Formula  Functional  Remark  Valence offset (film less substrate) [eV]
film of MnF2 (101) on GdScO3 (100)  ML-r2SCAN+rVV10 with HSE06 band edges  4f levels left out  0.58
P-3m1 SrMg2Sb2(10-11) on Fd-3m Ge(111)  ML-r2SCAN+rVV10 with HSE06 band edges  -  -0.47
Immm Li2PdO2(001) on P63/mmc MoTe2(0001), fit 2  ML-r2SCAN+rVV10 with HSE06 band edges  -  -0.41
P63/mmc K3Bi(10-10) on F-43m AlP(110)  ML-r2SCAN+rVV10 with HSE06 band edges  -  1.95